Estimated by a model fitted to DFT

## Ru(0001) on AlF3(10−10) (rhombohedral trifluoride structure)
ML-estimated r²SCAN+rVV10 results
remark: this method failed a lab check: a work of adhesion's change between two substrates
interfacial work of separation: 0.59 J/m²

## K2SnCl6 (110) [Fm-3m] grown on Sr2Nb2O7 (010) [Cmc2_1]
ML-estimated r²SCAN+rVV10 results
interfacial work of separation: 0.22 J/m²

## LaCrO3 (100) [Pnma] grown on CaF2 (110) [Fm-3m]
ML-estimated r²SCAN+rVV10 results
interfacial work of separation: 1.18 J/m²

## Ta2C (0001) [P-3m1] grown on La10Si8O3 (10-10) [P6/mmm]
ML-estimated r²SCAN+rVV10 results
interfacial work of separation: 3.02 J/m²

## PrN (100) [Fm-3m] grown on HfO2 (110) [Fm-3m]
ML-estimated r²SCAN+rVV10 results
interfacial work of separation: 1.34 J/m²

## Nb (110) [Im-3m] grown on ZrTe5 (010) [Cmcm]
ML-estimated r²SCAN+rVV10 results
interfacial work of separation: 1.72 J/m²

## Bi2O2Te (103) [I4/mmm] grown on KErTe2 (0001) [R-3m]
ML-estimated r²SCAN+rVV10 results
interfacial work of separation: 0.32 J/m²

## Rh (111) in contact with YVO4 (100)
ML-estimated r²SCAN+rVV10 results
remark: this method failed a lab check: a work of adhesion's change between two substrates
interfacial work of separation: 1.11 J/m²